These calculated values have been blurred a little, so none is exact

formula; symmetry; case; theory; remark; result
cubic Sc2O3; Ia-3; vacancy of O next to interstitial H; approximate HSE; the atom fills the vacancy; E_b (isolated defects minus complex) for neutral defects 2.98 eV
diamond-cubic Ge; Fd-3m; Ga_Ge-Si_Ge pair; approximate HSE; -; E_b (isolated defects minus complex) for neutral defects 0.53 eV
m-HfO2; -; Ta_Hf-N_i pair; approximate HSE; "Ta_Hf–N_i can rearrange into a lower defect; N_i can rearrange into a lower defect"; E_b (isolated defects minus complex) for Ta_Hf⁺¹ + N_i⁺³ -> (Ta_Hf-N_i)⁺⁴ 0.09 eV
BN; P63/mmc; H migration by the interstitial mechanism, hexagonal, charge -1; approximate HSE; -; ΔE_m for migration in the (0 0 1) plane 0.29 eV
2H-AlN; -; Y_Al-H_i pair; approximate HSE; -; E_b (isolated defects minus complex) for neutral defects -0.21 eV
orthorhombic YF3; -; Hf interstitial migration, 4+ charge state; approximate r²SCAN; The lowest form's or the saddle's largest moves, in the smaller cell and then in HSE06, add up to over 0.8 Å, so HSE06's value is less sure; migration energy barrier along the [0 1 0] direction 1.37 eV
A-type La2O3; -; Si_La-Zr_La pair; approximate HSE; "the host may rearrange around Si_La–Zr_La(0); the host may rearrange around Si_La–Zr_La(-2)"; charge-state transition level (-2/0) referenced to the VBM 4.66 eV
bixbyite In2O3; -; Al_In-Zn_In pair; approximate HSE; "the host may rearrange around Al_In–Zn_In(+1); the host may rearrange around Zn_In(+1)"; E_b (isolated defects minus complex) for Al_In⁰ + Zn_In⁺¹ -> (Al_In-Zn_In)⁺¹ 0.63 eV
hafnon (HfSiO4); -; N_O defect; approximate HSE; "N_O(+5) may not be converged; the host may rearrange around N_O(+5)"; charge-state transition level (+2/+5) under the CBM 6.12 eV
4H-SiC; -; C_i-O_i pair; approximate HSE; -; E_b (isolated defects minus complex) for C_i⁰ + O_i⁰ -> (C_i-O_i)⁰ 2.45 eV
anatase (TiO2); -; N_O-H_i pair; approximate HSE; N_O–H_i(+6) may not be converged; charge-state transition level (0/+6) referenced to the VBM 2.21 eV
C; Fd-3m; Be_C-N_C pair; approximate HSE; -; E_b (isolated defects minus complex) for neutral defects 5.92 eV
monoclinic Ga2O3; -; C_O-Li_i pair; approximate HSE; -; E_b (isolated defects minus complex) for E_F = E_v + E_g/2 -0.24 eV
HfZrO4; Pc; N_O-Y_Zr pair, atomically ordered alloy; approximate HSE; -; E_b (isolated defects minus complex) for N_O⁻¹ + Y_Zr⁻¹ -> (N_O-Y_Zr)⁻² -0.69 eV
rocksalt MgO; -; Ti_Mg-Vac_O pair; approximate HSE; Ti_Mg–v_O(+4) may not be converged; charge-state transition level (+3/+4) referenced to the VBM 1.29 eV
Si-I; -; Pt_Si-C_i pair; approximate HSE; Pt_Si–C_i can rearrange into a lower defect; E_b (isolated defects minus complex) for n-type limit, E_F = E_c 1.99 eV
zincblende CdTe; -; Vac_Te-mediated As_Te diffusion, 1+ charge state; approximate r²SCAN; -; 3D migration barrier 1.98 eV
alpha-Al2O3; R-3c; Ge_Al-Ti_Al pair; approximate HSE; some electrons of Ge_Al–Ti_Al(-3) may be the host's own; charge-state transition level (-3/-2) under the CBM 0.11 eV
2H-WSe2; P63/mmc; P_Se-Ta_W pair; approximate HSE; -; charge-state transition level (-2/-1) referenced to the VBM 0.71 eV
B3 AlAs; -; O_As-Vac_As pair; approximate HSE; "the host may rearrange around O_As–v_As(0); the host may rearrange around O_As–v_As(-1); O_As–v_As can rearrange into a lower defect"; charge-state transition level (-1/0) referenced to the VBM 1.82 eV
cubic Y2O3; -; Ca_Y-Hf_Y pair; approximate HSE; -; E_b (isolated defects minus complex) for neutral defects 4.83 eV
zincite (ZnO); -; Li_Zn-H_i pair; approximate HSE; Li_Zn probably holds its hole too weakly here; E_b (isolated defects minus complex) for E_F = E_v + E_g/2 1.03 eV
InGaZnO4; P2/m; Si_Ga-Vac_In pair, atomically ordered alloy; approximate HSE; Si_Ga–v_In can rearrange into a lower defect; E_b (isolated defects minus complex) for Si_Ga⁺¹ + Vac_In⁻³ -> (Si_Ga-Vac_In)⁻² 1.4 eV
hexagonal GaN; -; C_N-Vac_Ga pair; approximate HSE; "C_N–v_Ga(0) can rearrange into a lower defect; C_N–v_Ga can rearrange into a lower defect"; E_b (isolated defects minus complex) for C_N⁰ + Vac_Ga⁰ -> (C_N-Vac_Ga)⁰ 3.03 eV